Cd0.6875Zn0.3125Se/In0.6875Ga0.3125As0.5625Sb0.4375 heterojunction grown on GaSb(110); ML-HSE06 + SOC; estimated bandgap of Zn0.3125Cd0.6875Se 1.4 eV
BaTi7Mn8Ir2Rh14 (space group P-3); ML-DFT (r2SCAN); mean sound speed 3.0 km/s